Estimates for ideal, clean interfaces

{"compound": "cubic VFeSb (110) deposited on cubic SrTiO3 (110)", "method": "estimated r2SCAN+rVV10", "work of separation [J/m²]": 1.96}
{"compound": "CaFe2O4-type SrY2O4 (001) deposited on trigonal La2O3 (0001)", "method": "estimated r2SCAN+rVV10", "work of separation [J/m²]": 1.2}
{"compound": "orthorhombic Bi2TeO6 (110) deposited on tetragonal MgH2 (101)", "method": "estimated r2SCAN+rVV10", "work of separation [J/m²]": 1.44}
{"compound": "monoclinic Ni3Sn4 (20-1) deposited on monoclinic Zn2V2O7 (110)", "method": "estimated r2SCAN+rVV10", "remark": "this method failed a lab check: work of separation", "work of separation [J/m²]": 0.79}
{"compound": "zinc-blende AgI (111)A deposited on trigonal SrMg2N2 (0001)", "method": "estimated r2SCAN+rVV10", "work of separation [J/m²]": 0.63}
{"compound": "Co(0001) on Li2O(110) (antifluorite structure)", "method": "estimated r2SCAN+rVV10", "remark": "this method failed a lab check: a work of adhesion's change between two substrates", "work of separation [J/m²]": 1.31}
{"compound": "tetragonal Ti2N (111) deposited on layered hexagonal MgMoN2 (10-12)", "method": "estimated r2SCAN+rVV10", "remark": "this method failed a lab check: work of separation", "work of separation [J/m²]": 4.28}
{"compound": "cubic LaRu2 (111) deposited on rhombohedral InSe (0001)", "method": "estimated r2SCAN+rVV10", "remark": "this method failed a lab check: work of separation", "work of separation [J/m²]": 1.39}
{"compound": "MAX-phase Zr2InN (0001) deposited on cubic ZrB12 (111)", "method": "estimated r2SCAN+rVV10", "work of separation [J/m²]": 5.87}
{"compound": "C2/m TaAs2(20-1) on P63/m Ti3Se4(10-10)", "method": "estimated r2SCAN+rVV10", "work of separation [J/m²]": 1.46}
{"compound": "P63/mmc Mg(0001) on P63/m Ba4Ta2O9(0001)", "method": "estimated r2SCAN+rVV10", "remark": "this method failed a lab check: work of separation", "work of separation [J/m²]": 0.27}
{"compound": "R-3m SnSb2Te4(0001) on Pmc21 AlGaN2(100) [wurtzite (11-20)]", "method": "estimated r2SCAN+rVV10", "work of separation [J/m²]": 0.48}
{"compound": "scheelite-type SrMoO4 (112) with a CuAu (101) overlayer", "method": "estimated r2SCAN+rVV10", "remark": "this method failed a lab check: a work of adhesion's change between two substrates", "work of separation [J/m²]": 0.68}
{"compound": "orthorhombic Cr3C2 (101) deposited on MAX-phase V2GaC (10-10)", "method": "estimated r2SCAN+rVV10", "work of separation [J/m²]": 4.64}
{"compound": "hexagonal AlB2 (0001) deposited on hexagonal Ta2GaC (0001)", "method": "estimated r2SCAN+rVV10", "work of separation [J/m²]": 6.29}
{"compound": "rhombohedral Ni3C (10-14) deposited on rhombohedral MoB2 (10-11)", "method": "estimated r2SCAN+rVV10", "work of separation [J/m²]": 4.77}
{"compound": "cubic CdF2 (110) deposited on tetragonal K2MgH4 (001)", "method": "estimated r2SCAN+rVV10", "work of separation [J/m²]": 0.78}
{"compound": "cuprite Cu2O (110) deposited on half-Heusler ZrCoBi (100)", "method": "estimated r2SCAN+rVV10", "work of separation [J/m²]": 2.13}
{"compound": "hexagonal NiSb (0001) deposited on orthorhombic Ag3Sn (100)", "method": "estimated r2SCAN+rVV10", "work of separation [J/m²]": 2.34}
{"compound": "face-centered cubic Rh (110) deposited on cubic BaS (100)", "method": "estimated r2SCAN+rVV10", "remark": "this method failed a lab check: work of separation", "work of separation [J/m²]": 1.47}
{"compound": "Mn5Si3-type Ti5Si3 (10-10) deposited on tetragonal V8N (100)", "method": "estimated r2SCAN+rVV10", "work of separation [J/m²]": 5.37}
{"compound": "tetragonal NbPd3 (001) deposited on tetragonal BiOBr (001)", "method": "estimated r2SCAN+rVV10", "remark": "this method failed a lab check: work of separation", "work of separation [J/m²]": 0.97}
{"compound": "hexagonal Sc5Si3 (10-10) deposited on orthorhombic NiFe2O4 (100) [spinel (110)]", "method": "estimated r2SCAN+rVV10", "remark": "this method failed a lab check: work of separation", "work of separation [J/m²]": 3.59}
{"compound": "P4/mmm FePt(001) on Pnma LaInO3(110)", "method": "estimated r2SCAN+rVV10", "remark": "this method failed a lab check: work of separation", "work of separation [J/m²]": 1.99}